A fitted model's guesses for known or invented materials (not calculations)

Q: What does ML-r²SCAN+rVV10 with HSE06 band edges give for HfS₃(001) on top of MgF₂(100)?
A: The hole barrier from HfS₃ into MgF₂ is 4.97 eV.

Task: estimate the ML-r²SCAN+rVV10 with HSE06 band edges result for rhombohedral Ga₂O₃(101̄1) on top of La₂SiO₅(010).
Answer: hole barrier from Ga₂O₃ into La₂SiO₅ -0.86 eV

Q: What does ML-r²SCAN+rVV10 with HSE06 band edges give for MgO(100) on top of AlInN₂(010) [wurtzite (10-10)], coincidence cell 3?
A: The hole barrier from MgO into AlInN₂ is -1.26 eV.

Task: estimate the ML-r²SCAN+rVV10 with HSE06 band edges result for Mg₂Si(110) on top of Sb₂Se₃(101).
Answer: hole barrier from Mg₂Si into Sb₂Se₃ 0.85 eV

Task: estimate the ML-r²SCAN+rVV10 with HSE06 band edges result for Fm-3m MgO(100) on R-3c Al2O3(0001).
Answer: hole barrier from MgO into Al₂O₃ 0.86 eV

Task: estimate the ML-r²SCAN+rVV10 with HSE06 band edges result for NaCl(110) on top of Ag₂BaS₂(101̄1).
Answer: hole barrier from NaCl into Ag₂BaS₂ -2.72 eV

Task: estimate the ML-r²SCAN+rVV10 with HSE06 band edges result for CaSO₄(100) on top of RbTmO₂(0001), coincidence cell 2 (remark: 4f levels left out).
Answer: hole barrier from CaSO₄ into RbTmO₂ -6.24 eV

Task: estimate the ML-r²SCAN+rVV10 with HSE06 band edges result for Sc₂S₃(001) on top of Ba₂BiSbO₆(011̄2).
Answer: hole barrier from Sc₂S₃ into Ba₂BiSbO₆ 0.18 eV

Q: What does ML-r²SCAN+rVV10 with HSE06 band edges give for GaAs(111)B on top of Si(111)?
A: The hole barrier from GaAs into Si is 0.14 eV.

Task: estimate the ML-r²SCAN+rVV10 with HSE06 band edges result for SrBi₂Ta₂O₉(110) on top of Cs₂S(001).
Answer: hole barrier from SrBi₂Ta₂O₉ into Cs₂S -2.12 eV

Task: estimate the ML-r²SCAN+rVV10 with HSE06 band edges result for NaBr(100) on top of GaAs(100).
Answer: hole barrier from NaBr into GaAs -2.87 eV

Q: What does ML-r²SCAN+rVV10 with HSE06 band edges give for BaCO₃(001) on top of NiO(100)?
A: The hole barrier from BaCO₃ into NiO is -1.50 eV.